{"compound": "Rh2AuPd", "space_group": "No. 47", "method": "ML-r²SCAN", "interband ε2 (3 eV)": 12}
{"compound": "ZrGe3", "space_group": "No. 139", "method": "ML-r²SCAN", "interband ε2 (3 eV)": 22}
{"compound": "Mn12Pt7Ca2", "space_group": "No. 174", "method": "ML-r²SCAN", "interband ε2 (3 eV)": 14}
{"compound": "Ti6NbIr5", "space_group": "P1", "method": "ML-r²SCAN", "interband ε2 (3 eV)": 19}
{"compound": "Sc4LaAs5", "space_group": "No. 12", "method": "ML-r²SCAN+rVV10", "interband ε2 (3 eV)": 12}
{"compound": "MoNbTa", "space_group": "No. 129", "method": "ML-r²SCAN", "interband ε2 (3 eV)": 21}
{"compound": "Bi5CuPd2", "space_group": "No. 139", "method": "ML-r²SCAN", "interband ε2 (3 eV)": 13}
{"compound": "Cu4NiOs3", "space_group": "No. 123", "method": "ML-r²SCAN", "interband ε2 (3 eV)": 16}
{"compound": "Pd9RhFe2", "space_group": "No. 123", "method": "ML-r²SCAN", "interband ε2 (3 eV)": 12}
{"compound": "Mg2InSi", "space_group": "P63/mmc", "method": "ML-r²SCAN", "interband ε2 (3 eV)": 19}
{"compound": "Mo8VPt3", "space_group": "No. 15", "method": "ML-r²SCAN", "interband ε2 (3 eV)": 25}
{"compound": "AlHoGe", "space_group": "No. 63", "method": "ML-r²SCAN", "interband ε2 (3 eV)": 20}
{"compound": "Ga3Ba2Ge2", "space_group": "No. 12", "method": "ML-r²SCAN", "interband ε2 (3 eV)": 16}
{"compound": "NiPtSn", "space_group": "F-43m", "method": "ML-r²SCAN", "interband ε2 (3 eV)": 9}
{"compound": "SrCu2In2", "space_group": "P-3m1", "method": "ML-r²SCAN", "interband ε2 (3 eV)": 9}
{"compound": "Pt11Ni15Cu3Sc2", "space_group": "No. 166", "method": "ML-r²SCAN", "interband ε2 (3 eV)": 13}
{"compound": "Ba5TaZr6", "space_group": "No. 65", "method": "ML-r²SCAN", "interband ε2 (3 eV)": 11}
{"compound": "Sc3Co2B2N3", "space_group": "No. 139", "method": "ML-r²SCAN", "interband ε2 (3 eV)": 10}
{"compound": "Pd2CoSc", "space_group": "No. 123", "method": "ML-r²SCAN", "interband ε2 (3 eV)": 18}
{"compound": "NiSeSc", "space_group": "P6mm", "method": "ML-r²SCAN", "interband ε2 (3 eV)": 11}
{"compound": "Au2Sc3", "space_group": "No. 139", "method": "ML-r²SCAN", "interband ε2 (3 eV)": 8}
{"compound": "Sn2RhSr2", "space_group": "No. 72", "method": "ML-r²SCAN", "interband ε2 (3 eV)": 8}
{"compound": "Pt15Cd6MnU", "space_group": "No. 44", "method": "ML-r²SCAN", "interband ε2 (3 eV)": 14}
{"compound": "IrInCa2", "space_group": "No. 63", "method": "ML-r²SCAN", "interband ε2 (3 eV)": 9}
{"compound": "Ca5Hf4", "space_group": "C2/m", "method": "ML-r²SCAN", "interband ε2 (3 eV)": 7.4}
{"compound": "La12In3Sn", "space_group": "P4/mmm", "method": "ML-r²SCAN", "interband ε2 (3 eV)": 10}
{"compound": "AlCoCu2", "space_group": "No. 65", "method": "ML-r²SCAN", "interband ε2 (3 eV)": 11}
{"compound": "In3IrCa", "space_group": "No. 129", "method": "ML-r²SCAN", "interband ε2 (3 eV)": 10}
{"compound": "Ti5Si", "space_group": "Cmmm", "method": "ML-r²SCAN", "interband ε2 (3 eV)": 17}
{"compound": "Mo8SrO24", "space_group": "No. 200", "method": "ML-r²SCAN", "interband ε2 (3 eV)": 0.69}
{"compound": "PdRhNiLa", "space_group": "No. 47", "method": "ML-r²SCAN", "interband ε2 (3 eV)": 18}
{"compound": "Sc5RhAg2", "space_group": "Pbam", "method": "ML-r²SCAN", "interband ε2 (3 eV)": 11}